Neural-network predictions (not first-principles results).

Compound & Symmetry & System & Theory & Remark & Result \\
\hline
Sb(0001) bonded to CaWO$_4$(112) (scheelite structure) & - & - & ML-r2SCAN+rVV10 with HSE06 band edges & - & electron barrier height 1.41 eV \\
cadmium telluride (CdTe) & F-43m & vanadium-for-Cd substitution & ML-HSE06 & further charges may be stable & transition level ε(+/0) measured from the VBM 0.68 eV \\
O$_3$PbRbSc & P2$_1$/m & - & ML-r2SCAN & - & effective mass (holes) 2.18 m0 \\
AsS$_3$Sb & P-1 & Sb vacancy, in the growth limit that most favours this defect & ML-r2SCAN with HSE06 band edges & further charges may be stable & defect formation enthalpy with the Fermi energy at midgap 0.88 eV \\
CaO$_6$RuTe & P312 & absolute temperature 300 K & ML-r2SCAN & - & k$_L$ (no isotope scattering) 7.7 W m⁻¹ K⁻¹ \\
LiNbO$_2$(0001) [P6$_3$/mmc]/K$_2$HgO$_2$(001) [I4/mmm] interface & - & - & ML-r2SCAN+rVV10 & this method failed a lab check & ideal work of separation 1.29 J m⁻² \\
Eu$_3$O$_6$Y & R-3 & Eu self-interstitial, in the growth limit that most favours this defect & ML-r2SCAN with HSE06 band edges & further charges may be stable & defect formation enthalpy with the Fermi energy at midgap 1.21 eV \\
Pd(111) bonded to MgF$_2$(100) (rutile structure) & - & - & ML-r2SCAN+rVV10 with HSE06 band edges & - & electron barrier height 3.25 eV \\
rubidium cadmium chloride (RbCdCl$_3$) & Pnma & Li-for-Cd substitution & ML-HSE06 & further charges may be stable & transition level ε(0/−) measured from the VBM 0.86 eV \\
Ca$_2$Ge(011) [Pnma]/ZrS$_2$(0001) [P-3m1] heterojunction & - & - & ML-r2SCAN+rVV10 with HSE06 band edges & - & band offset VBM(Ca$_2$Ge) − VBM(ZrS$_2$) 1.37 eV \\
ordered Na$_{0.5}$Li$_{0.5}$Nb$_2$PS$_{10}$ & P1 & - & ML-HSEsol & - & ion-clamped dielectric constant 5.18 \\
C$_8$H$_{18}$N$_4$O$_4$ & P2$_1$/c & N self-interstitial & ML-DD-RSH-CAM & further charges may be stable & transition level ε(0/−) measured from the VBM 5.25 eV \\
Cu$_3$IrMn$_4$ & Im-3m & - & ML-r2SCAN & - & shear modulus G 64 GPa \\
NaInCl4 & P2/c & - & ML-HSE06 & - & predicted energy gap 4.70 eV \\
AsCr$_2$GaNi$_2$(10-1) & P2$_1$/m & - & ML-r2SCAN & - & E$_{surf}$ 1.42 J m⁻² \\
amorphous 78.8ZrO$_2$–11.2Ga$_2$O$_3$–6.5In$_2$O$_3$–3.5GeO$_2$ (mol%) & - & - & ML-r2SCAN+rVV10 & a learned potential made the glass & formation energy per atom -3.15 eV atom⁻¹ \\
AgHf$_5$IrPt$_3$Te$_{15}$ & Cmcm & - & ML-r2SCAN & - & formation energy per atom -0.71 eV atom⁻¹ \\
Si in hcp Co at 650 K & - & - & ML-r2SCAN & - & free energy of grain boundary segregation -0.26 eV \\
AcAsCdSe & Pmmn & - & ML-r2SCAN+rVV10 & - & predicted energy gap 0.59 eV \\
bismuth copper oxysulfide (BiCuOS) & P4/nmm & - & ML-r2SCAN & - & bulk modulus K 95 GPa \\
PbSeSnTe & P4/nmm & - & ML-r2SCAN & without LO-TO splitting & highest Γ-point phonon frequency 133 cm^-1 \\
Ca$_2$In$_9$La & R-3m & - & ML-r2SCAN & - & formation energy per atom -0.41 eV atom⁻¹ \\
CuPd2BrClO2 & Cm & - & ML-HSE06 & - & predicted energy gap 1.76 eV \\
gadolinium metaborate (GdB$_3$O$_6$) & C2/m & - & ML-r2SCAN & - & predicted energy gap 4.63 eV \\
FeCuZn2 & R-3m & (10-11) surface & ML-r2SCAN & - & E$_{surf}$ 1.56 J m⁻² \\
As$_3$In$_5$SSe$_2$ & Pmm2 & - & ML-HSE06 & - & predicted energy gap 0.93 eV \\
NaUSe2F & P21/m & - & ML-HSE06 & - & predicted energy gap 2.18 eV \\
S$_2$TeY$_2$ & R-3m & - & ML-r2SCAN+rVV10 & - & direction-averaged phonon thermal conductivity of the isotopically pure crystal at 300 K from the Boltzmann transport equation with r2SCAN 5.0 W m⁻¹ K⁻¹ \\
amorphous Si54Ca30B16 oxide & - & - & ML-r2SCAN+rVV10 & a learned potential made the glass & modulus of elasticity 62 GPa \\
O$_{10}$P$_2$PbV$_2$(010) & P2$_1$/c & from the bulk band edges & ML-r2SCAN+U & - & ionization potential (IP) 6.69 eV \\
zirconium (Zr) & P6$_3$/mmc & dilute-limit Ir incorporation & ML-r2SCAN & - & ΔH$_{sol}$ (elemental solute reference) -0.59 eV \\
Fm-3m Al(100) on I-4 ZnGa2Se4(100) & - & - & ML-r2SCAN+rVV10 with HSE06 band edges & this method failed a lab check & electron barrier height 1.05 eV \\